Approximate values from a learned model for known or invented materials (not simulated directly)

Within ML-r2SCAN+rVV10, P-62m TaN(10-10) on I-42d ZnSnP2(110) (remark: this method failed a lab check) is found to have a W_sep of 2.49 J/m^2. Within ML-r2SCAN+rVV10, P4mm PbTiO3(100) on Fm-3m PbSe(110) (remark: this method failed a lab check) is found to have a W_sep of 0.63 J/m^2. Within ML-r2SCAN+rVV10, a BiSe2(100) (C2/m)/Sr2In2O5(100) (Ima2) stack, coincidence cell 2 (remark: this method failed a lab check) is found to have a W_sep of 1.61 J/m^2. a NbPd3(101) (I4/mmm)/RbLuS2(10-14) (R-3m) stack was studied in ML-r2SCAN+rVV10 (remark: this method failed a lab check), where its W_sep equals 1.60 J/m^2.